Surrogate-model predictions

crystal & method & remark & ideal work of separation [J m⁻²] \\
\hline
YB$_{12}$(110) [Fm-3m]/Cu$_3$VS$_4$(110) [P-43m] interface & ML-predicted r2SCAN+rVV10 & this method failed a lab check: work of separation & 1.9 \\
NiAl(110) [Pm-3m]/Sr$_2$NI(0001) [R-3m] interface & ML-predicted r2SCAN+rVV10 & this method failed a lab check: work of separation & 0.2 \\
Cu(110) [Fm-3m]/SrV$_2$O$_6$(001) [Pnma] interface & ML-predicted r2SCAN+rVV10 & this method failed a lab check: work of separation & 1 \\
CdSe(100) [F-43m]/Ba$_2$ZrO$_4$(001) [I4/mmm] interface & ML-predicted r2SCAN+rVV10 & - & 0.9 \\
DyNiSb(110) [F-43m]/C(110) [Fd-3m] interface & ML-predicted r2SCAN+rVV10 & - & 3.1 \\
In(001) [I4/mmm]/TiSe(10-10) [P6$_3$/mmc] interface & ML-predicted r2SCAN+rVV10 & - & 0.9 \\
Ba$_3$V$_2$O$_8$(0001) [R-3m]/TiS$_2$(0001) [P-3m1] interface & ML-predicted r2SCAN+rVV10 & - & 0.3 \\
CaCN$_2$(11-20) [R-3m]/AlGaAs$_2$(100) [P-4m2] [zincblende (110)] interface & ML-predicted r2SCAN+rVV10 & - & 1.2 \\